Values estimated by a neural network for known or invented materials (not calculations).

| formula | symmetry | system | theory | E$_{vac}$ − E$_{VBM}$ [eV] |
|---|---|---|---|---|
| (10$\bar{1}$1)-oriented nickel antimonate surface | P$\bar{3}$1m, trigonal | from the bulk band edges | ML-HSE06 | 8.94 |
| (001)-oriented Ca$_2$TiO$_4$ surface | P2$_1$/c, monoclinic | from the bulk band edges | ML-r²SCAN | 5.23 |